Rough figures, taken from calculations and perturbed at random.

The predicted segregation energy per defect for a Σ19(331) grain boundary in Co with F at interstitial site 1, using approximate r2SCAN (Ansatz, grain ang: 14, mesh ang: 32, relaxed ang: 10), is -2.57 eV.
The short answer is that the approximate HSE06 + spin-orbit coupling conduction band step from AlAs0.625Sb0.375 to In0.875Al0.125As for the interface of AlAs0.625Sb0.375 with In0.875Al0.125As, strained to InP (001) is -0.75 eV.
Approximate r²SCAN puts the relative energy when substituting for As in the first GaAs atomic layer (main interface site = 0) for the AlAs/GaAs(001) heterojunction with an interfacial O_As defect (1.56 x 10^14 cm^-2) (remark: a nearly equal site gives another shift) at 0.0 eV.
System: the Al0.25Ga0.75As/GaAs(001) interface; functional: approximate r²SCAN; conduction band step from GaAs to Al0.25Ga0.75As: about 0.27 eV.
Approximate r2SCAN+rVV10 with HSE06 band edges puts the valence band step from GaS to Sb2Te3 for GaS on Sb2Te3 (remark: this method failed a lab check: barrier for holes) at 1.52 eV.
For the (2-/4-) level's depth below the conduction band minimum for substitutional S on the O site paired with a Hf vacancy defect in monoclinic hafnia (remark: S_O–v_Hf can rearrange into a lower defect), the approximate HSE value is 2.67 eV.
[approximate HSE] The energy for As-site substitution in the Al0.25Ga0.75As interior with respect to the main interfacial site for S in place of As at the interface of Al0.25Ga0.75As on GaAs(001) (1.56×10¹⁴ per cm²) is about 0.07 eV.
As for substitutional N on the O site paired with a Mg vacancy defect in magnesia (remark: N_O–v_Mg can rearrange into a lower defect), the (+/-) level relative to the valence band maximum with approximate PBE0 comes out at 2.2 eV.
Within the approximate HSE approximation, the (+/0) level's depth below the conduction band minimum for C on Si's site next to Si on C's site in 4H-SiC (P63mc) takes the value about 2.65 eV.
The table lists the approximate HSE segregation energy relative to bulk germanium for Sb substituting for Ge or Si at the interface of Ge grown on Si0.25Ge0.75(001) (1.59 x 10^14 cm^-2) (remark: the alloy is an ordered stand-in) as -0.1 eV.
This section concerns a (10-14) Ru GB with Cl solute in interstitial void 2, whose segregation energy per defect in approximate r²SCAN is about -2.81 eV.
We consider substitutional Se on Si site 2 (2 Ti and 3 Si neighbors) in layer 2 of the a-Ti0.50Si0.50/Si interface (sample 14), for which the approximate r2SCAN (VASP, relaxed, force limit: 0.01) change in electron Schottky barrier height is about 0.13 eV.
For the (0/-) level relative to the valence band maximum of a tungsten divacancy in 2H-tungsten diselenide (remark: the host may rearrange around v_W–v_W(-1)), approximate HSE yields 1.03 eV.
The approximate HSE result for the binding energy of the complex (isolated defects minus complex) for neutral defects of substitutional Si on the As site paired with an As vacancy defect in cubic boron arsenide (F-43m) (remark: Si_As–v_As(0) can rearrange into a lower defect; v_As(0) can rearrange into a lower defect) is 1.69 eV.
Q: What is the approximate r2SCAN+rVV10 work of interfacial separation for hafnium disilicide (010) on Cu3Al(001)? A: 3.2 J/m2.
The approximate HSE06 + spin-orbit coupling value of the valence band step from Hg0.25Mg0.75Se to Hg0.4375Cd0.5625Se for the interface of Hg0.4375Cd0.5625Se with Hg0.25Mg0.75Se, strained to GaSb (001) is about 0.44 eV.
Using approximate HSE06 + spin-orbit coupling, we find that the conduction band step from MgS to Hg0.1875Mg0.8125S for the interface of magnesium sulfide with Hg0.1875Mg0.8125S, strained to ZnSe (001) is about -0.9 eV.
